These calculated values have been blurred a little, so none is exact

[approximate DFT-HSE06] β-Ga2O3 (space group C2/m), Ti on Ga's site next to Zn on Ga's site: complex binding energy (positive means attraction) for neutral pair from neutral constituents = 3.22 eV
[approximate DFT-HSE06] InGaZnO4 (space group P2/m, no. 10), complex formed by substitutional tungsten on the indium site and a zinc antisite on the gallium site, alloy with ordered site occupancy (remark: W_In(+3) may not be converged): complex binding energy (positive means attraction) for EF = Ev + Eg/2 = 1 eV